{"formula": "MgZr on an a-Al2O3 substrate", "xc": "ML-r2SCAN", "remark": "a learned potential made the glass; this method failed a lab check", "metal gate effective work function [eV]": 3.43}
{"formula": "largely disordered PtPb on amorphous ZrO2 with 7 O/nm² between them", "xc": "ML-r2SCAN", "remark": "a learned potential made the glass; this method failed a lab check", "metal gate effective work function [eV]": 5.34}
{"formula": "NbV on an a-Al2O3 substrate", "xc": "ML-r2SCAN", "remark": "a learned potential made the glass; this method failed a lab check", "metal gate effective work function [eV]": 3.81}
{"formula": "Zr3Ti on an a-HfSiO4 substrate, with 2 interfacial O atoms per nm²", "xc": "ML-r2SCAN", "remark": "a learned potential made the glass; this method failed a lab check", "metal gate effective work function [eV]": 3.92}